# Values estimated by a neural network for real and hypothetical materials

With ML-r²SCAN+rVV10 with HSE06 band edges, we obtain for a Pb-for-Bi substitution (Pb_{Bi}) in Bi2TeSe2 (R-3m) (in the growth environment that most promotes this defect) (remark: further charges may be stable) a formation energy ΔEf with the Fermi level at the center of the bandgap of 0.22 eV. With ML-r²SCAN, we obtain for the (201) surface of Ca5Al2As6 (Pbam) an ionization energy of 3.85 eV.